Surrogate-model predictions

V(100) deposited on cubic LaAlO3(110) was studied in ML-estimated r2SCAN+rVV10 (remark: this method failed a lab check: work of separation), where its W_sep equals 1.97 J/m2.

Ca2PI(0001) deposited on PbTi3O7(001) was studied in ML-estimated r2SCAN+rVV10, where its W_sep equals 0.24 J/m2.

Within ML-estimated r2SCAN+rVV10, hexagonal Co(0001) deposited on Na3OCl(100) (remark: this method failed a lab check: work of separation) is found to have a W_sep of 0.99 J/m2.

Within ML-estimated r2SCAN+rVV10, FeB(210) deposited on RuGe(110) (remark: this method failed a lab check: work of separation) is found to have a W_sep of 2.77 J/m2.

Al(111) deposited on CaCO3(21-34) was studied in ML-estimated r2SCAN+rVV10 (remark: this method failed a lab check: work of separation), where its W_sep equals 0.51 J/m2.

Within ML-estimated r2SCAN+rVV10, SrGa4(112) deposited on MoP(0001) is found to have a W_sep of 3.19 J/m2.

Within ML-estimated r2SCAN+rVV10, Ir3Ge7(110) deposited on trigonal SiO2(10-11) (remark: this method failed a lab check: work of separation) is found to have a W_sep of 1.52 J/m2.

Within ML-estimated r2SCAN+rVV10, In(101) on top of LaOBr(001) (remark: this method failed a lab check: a work of adhesion's change between two substrates) is found to have a W_sep of 0.25 J/m2.

Within ML-estimated r2SCAN+rVV10, CuAl(10-1) deposited on BaAgSb(10-12) (remark: this method failed a lab check: work of separation) is found to have a W_sep of 1.51 J/m2.

Within ML-estimated r2SCAN+rVV10, Fm-3m HoS(100) on Pm-3m FeRh(110) is found to have a W_sep of 2.05 J/m2.

Within ML-estimated r2SCAN+rVV10, I4/mcm CoSn2(101) on R-3m PtCoO2(01-12) is found to have a W_sep of 1.79 J/m2.

Sb(0001) on top of Ta2B(101) was studied in ML-estimated r2SCAN+rVV10 (remark: this method has passed no lab check, and failed one on pairs that react), where its W_sep equals 2.36 J/m2.

CoPt(100) deposited on ZnO(11-20) was studied in ML-estimated r2SCAN+rVV10 (remark: this method failed a lab check: work of separation), where its W_sep equals 1.72 J/m2.

Cu6Sn5(100) deposited on ferroelectric orthorhombic ZrO2(110) was studied in ML-estimated r2SCAN+rVV10 (remark: this method failed a lab check: work of separation), where its W_sep equals 0.98 J/m2.

Within ML-estimated r2SCAN+rVV10, Fd-3m Bi2Ru2O7(100) on R-3m LiPb(11-20) is found to have a W_sep of 2.13 J/m2.

Cr2AlC(10-10) deposited on Na(100) was studied in ML-estimated r2SCAN+rVV10, where its W_sep equals 1.04 J/m2.